Estimates for ideal, clean interfaces

compound; functional; remark; work of separation W_sep [J m⁻²]
Ni3S2 (10-11) [R32]/Cu2CdGeTe4 (001) [I-42m]; surrogate r2SCAN+rVV10; this method failed a lab check: work of separation; 0.64
Pt (100) [Fm-3m]/Ti3B4 (001) [Immm]; surrogate r2SCAN+rVV10; -; 5.89
YbHg (110) [Pm-3m]/Sr2GeSe4 (010) [Ama2]; surrogate r2SCAN+rVV10; this method failed a lab check: work of separation; 1.38
Pd2Si (10-10) [P-62m]/ZnO (10-10) [P6_3mc]; surrogate r2SCAN+rVV10; this method failed a lab check: work of separation; 1.75
WC (10-11) [P-6m2]/CaZrO3 (100) [Pnma]; surrogate r2SCAN+rVV10; this method failed a lab check: work of separation; 2.1
PdCu3 (110) [Pm-3m]/Nb3Te4 (10-10) [P6_3/m]; surrogate r2SCAN+rVV10; -; 2.07
R-3m PdCoO2(0001) on C2/m TiO(001); surrogate r2SCAN+rVV10; -; 4.53
YCu5 (11-21) [P6/mmm]/CsBr (110) [Pm-3m]; surrogate r2SCAN+rVV10; this method failed a lab check: work of separation; 0.53
PtSn (10-10) [P6_3/mmc]/NaHoS2 (10-14) [R-3m]; surrogate r2SCAN+rVV10; this method failed a lab check: work of separation; 0.79
CaZrO3 (100) [Pnma]/Na2S (110) [Fm-3m]; surrogate r2SCAN+rVV10; -; 0.84
film of Ga (010) on rock salt-structured LiF (001); surrogate r2SCAN+rVV10; this method failed a lab check: a work of adhesion's change between two substrates; 0.23
Fe (111) [Im-3m]/Ti2AlC (0001) [P6_3/mmc]; surrogate r2SCAN+rVV10; -; 4.18
YCo5 (10-10) [P6/mmm]/Ca2SiO4 (010) [Pnma]; surrogate r2SCAN+rVV10; this method failed a lab check: work of separation; 1.24
I-42d AgAlTe2(101) on R-3 BiI3(01-12); surrogate r2SCAN+rVV10; -; 0.42
Ru (0001) [P6_3/mmc]/Pt2Ge (10-10) [P-62m]; surrogate r2SCAN+rVV10; -; 3.88
Cu (110) [Fm-3m]/BaSiO3 (001) [P2_12_12_1]; surrogate r2SCAN+rVV10; this method failed a lab check: work of separation; 0.79
Ag2SO4 (011) [Fddd]/Sb2Se3 (100) [Pnma]; surrogate r2SCAN+rVV10; -; 0.48
PdGe (101) [Pnma]/CsF (110) [Fm-3m]; surrogate r2SCAN+rVV10; this method failed a lab check: work of separation; 0.39
TiAl (101) [P4/mmm]/PtAl (100) [P2_13]; surrogate r2SCAN+rVV10; -; 3.4
CoGa (110) [Pm-3m]/TaSe3 (001) [P2_1/m]; surrogate r2SCAN+rVV10; -; 1.14
NaCl (110) [Fm-3m]/AlGaAs2 (100) [P-4m2] [zincblende (110)]; surrogate r2SCAN+rVV10; -; 0.87
Pm-3m RbCaF3(110) on R-3m CuGaO2(01-12); surrogate r2SCAN+rVV10; -; 1.07
I4/mmm NbPd3(001) on P63/mmc Sr(0001); surrogate r2SCAN+rVV10; -; 2.4
ScTe (10-10) [P6_3/mmc]/Tb2O2Te (101) [I4/mmm]; surrogate r2SCAN+rVV10; this method failed a lab check: work of separation; 0.76